Rough figures, taken from calculations and perturbed at random

compound	symmetry	case	method	remark	result
ordered Hf0.5Zr0.5O2	Pc	Ti_Hf-Sr_Hf associate, ordered alloy	approximate DFT-HSE06	the host may rearrange around Sr_Hf–Ti_Hf(0)	E_b for neutral defects (positive if bound) 0.52 eV
BN	F-43m	P migration by the vacancy mechanism, zinc-blende, on N's site, paired with a vacancy of N, charge +1	approximate DFT-r2SCAN	-	three-dimensional migration energy 7.08 eV
ZrSiO4	I41/amd	La on Zr's site next to interstitial H	approximate DFT-HSE06	-	E_b for (La_Zr–H_i)²⁻ from La_Zr¹⁻ + H_i¹⁻ (positive if bound) 0.38 eV
bixbyite In2O3	Ia-3	Zn on In's site next to Zr on In's site	approximate DFT-HSE06	-	E_b for neutral defects (positive if bound) 2.23 eV
monoclinic HfO2	P21/c	Nb on Hf's site next to a vacancy of Hf	approximate DFT-HSE06	Nb_Hf–v_Hf(-4) may not be converged; Nb_Hf–v_Hf(-5) may not be converged; Nb_Hf–v_Hf can rearrange into a lower defect; at or just beyond a band edge in HSE06	(4−/5−) transition level above the valence band 5.02 eV
4H-SiC	P63mc	B on C's site next to Ge on Si's site	approximate DFT-HSE06	-	(0/1−) acceptor level below the conduction band 2.62 eV
rhombohedral LAO	-	N_O-Hf_Al associate	approximate DFT-HSE06	-	(2+/0) transition level below the conduction band 4.12 eV
baddeleyite (zirconium dioxide)	-	La_Zr-C_O associate	approximate DFT-HSE06	-	(1−/3−) transition level above the valence band 3.45 eV